## BaNiO5 [P-1]
ML-DFT-HSE06 results
electronic contribution to the dielectric constant: 3.88

## K$_{10}$VAuO$_{8}$F$_{4}$ [P-1]
ML-DFT-HSE06 results
electronic contribution to the dielectric constant: 2.41